Estimates for ideal, clean interfaces

Q: What does ML-estimated r2SCAN+rVV10 give for Ba₅Sb₄(100) on RbLaSe₂(101̄4)?
A: The separation work is 0.5 J/m².